These calculated values have been blurred a little, so none is exact

compound & system & functional & depth of the +1/0 level below the CBM [eV] \\
\hline
corundum (Al2O3) & first-neighbour pair formed by O at an interstitial site and substitutional Y on the Al site & approximate HSE06 & 6.93 \\